Values estimated by a neural network for known or invented materials.

Calculations on Mn/Am site exchange in Am2BaMn2O7 in I4/mmm (charge: 0) with ML-r²SCAN+U yield a formation energy of a close antisite pair of 2.54 eV.